ML-r2SCAN gives TaZr5C6 (C2/m) a K/G of 1.3.
ML-r2SCAN gives SrPd4P3 (P4/mmm) a K/G of 2.6.
ML-r2SCAN predicts that ZrRhPdAu (R-3m) has a K/G of 3.0.
ML-r2SCAN gives SrCoBN4 (R32) a K/G of 2.9.
ML-r2SCAN gives La3IrPt (C2/m) a K/G of 2.9.
ML-r2SCAN gives Sr8Au2B (C2/m) a K/G of 2.1.
ML-r2SCAN+rVV10 gives Zr4PSe5 (C2/m) a K/G of 1.5.
ML-r2SCAN predicts that Eu3Pt4In4 (Immm) has a K/G of 3.4.
ML-r2SCAN gives Na3Li3Al2H12 (P21/c) a K/G of 1.4.
ML-r2SCAN gives Nb14HfSn (P4/mmm) a K/G of 4.6.
ML-r2SCAN predicts that Sc4FeGa6Ge6 (Im-3m) has a K/G of 2.6.
ML-r2SCAN gives Fe3Co8Ge5 (R-3m) a K/G of 2.3.
ML-r2SCAN predicts that BaAt2 (P63/mmc) has a K/G of 3.0.
ML-r2SCAN predicts that Mg10Sb3As2Ir3Pd20Rh2 (R-3m) has a K/G of 3.5.
ML-r2SCAN predicts that Ta2Ni3S8 (Pbam) has a K/G of 1.22.
ML-r2SCAN+rVV10 predicts that Ca3Si4O10(O2) (Cc) has a K/G of 2.1.